Estimates for ideal, clean interfaces

cubic LaMg(100) deposited on tetragonal BaCu2O2(001)
functional: ML-predicted r²SCAN+rVV10
remark: this method failed a lab check: work of separation
work of separation: 2.53 J/m²

Pm-3m Pd3Sn(110) on Pnma Sr3GeO(100)
functional: ML-predicted r²SCAN+rVV10
remark: this method failed a lab check: work of separation
work of separation: 2.27 J/m²

hexagonal ScB2(11-20) deposited on rhombohedral Bi4Se3(0001)
functional: ML-predicted r²SCAN+rVV10
work of separation: 1.73 J/m²

trigonal Pr2O2Se(0001) deposited on cubic Rb2PbCl6(111)
functional: ML-predicted r²SCAN+rVV10
work of separation: 1.34 J/m²

W(110) (Im-3m) deposited on orthorhombic RuAl2(111)
functional: ML-predicted r²SCAN+rVV10
remark: this method failed a lab check: work of separation
work of separation: 3.64 J/m²

cubic LuRh2(100) deposited on cubic VN(100)
functional: ML-predicted r²SCAN+rVV10
work of separation: 2.4 J/m²

tetragonal Ba3SiO5(112) deposited on rhombohedral RbSmO2(10-14)
functional: ML-predicted r²SCAN+rVV10
work of separation: 0.59 J/m²

cubic Co(111) deposited on cubic Rb2O(111)
functional: ML-predicted r²SCAN+rVV10
remark: this method failed a lab check: work of separation
work of separation: 0.67 J/m²

cubic YPt3(111) deposited on rhombohedral B6P(0001)
functional: ML-predicted r²SCAN+rVV10
remark: this method failed a lab check: work of separation
work of separation: 4.01 J/m²

tetragonal InPS4(100) deposited on cubic InP(100)
functional: ML-predicted r²SCAN+rVV10
work of separation: 1.25 J/m²

interface between Pb(001) and CaO(110)
functional: ML-predicted r²SCAN+rVV10
remark: this method failed a lab check: a work of adhesion's change between two substrates
work of separation: 0.9 J/m²

tetragonal RbAlF4(001) deposited on tetragonal BaO2(001)
functional: ML-predicted r²SCAN+rVV10
work of separation: 0.15 J/m²

cubic Ta(110) deposited on tetragonal ZnGeAs2(100)
functional: ML-predicted r²SCAN+rVV10
remark: this method failed a lab check: work of separation
work of separation: 3.06 J/m²

P6/mmm TiB2(0001) on I4/mcm CoSn2(110)
functional: ML-predicted r²SCAN+rVV10
work of separation: 3.61 J/m²

interface between Tl(0001) and WC-terminated W2C(110)
functional: ML-predicted r²SCAN+rVV10
remark: this method has passed no lab check, and failed one on pairs that react
work of separation: 1.73 J/m²

P6/mmm YSi2(10-11) on Pmmn RuB2(110)
functional: ML-predicted r²SCAN+rVV10
work of separation: 2.43 J/m²

hexagonal Cd(0001) deposited on tetragonal Hf2Ge(101)
functional: ML-predicted r²SCAN+rVV10
work of separation: 1.99 J/m²

trigonal SiO2(10-10) deposited on orthorhombic GdAlO3(001)
functional: ML-predicted r²SCAN+rVV10
work of separation: 3.18 J/m²

monoclinic TaAs2(20-1) deposited on cubic Na2Se(110)
functional: ML-predicted r²SCAN+rVV10
remark: this method failed a lab check: work of separation
work of separation: 0.7 J/m²

rhombohedral NdAlO3(10-14) deposited on cubic Cu3NbS4(110)
functional: ML-predicted r²SCAN+rVV10
work of separation: 1.17 J/m²

R-3m Bi4Se3(0001) on I4/mcm Ir3Si(001)
functional: ML-predicted r²SCAN+rVV10
work of separation: 2.19 J/m²

tetragonal MgSiAs2(110) deposited on tetragonal Ba2TiSi2O8(100)
functional: ML-predicted r²SCAN+rVV10
work of separation: 1.06 J/m²

P6/mmm BaAg5(0001) on Fm-3m K2PtCl6(111)
functional: ML-predicted r²SCAN+rVV10
remark: this method failed a lab check: work of separation
work of separation: 1.18 J/m²

cubic YSe(100) deposited on monoclinic SrGa4O7(110)
functional: ML-predicted r²SCAN+rVV10
remark: this method failed a lab check: work of separation
work of separation: 1.63 J/m²